# Properties predicted by machine learning for known or invented materials

With ML-r²SCAN+rVV10, we obtain for the Hf3KTe3 (20-21) surface (#176) a surface energy σ of 0.6 J/m². Calculations on the Au2InGeO4 (103) surface (#122) with ML-DFT-r2SCAN yield a surface energy σ of 0.5 J/m².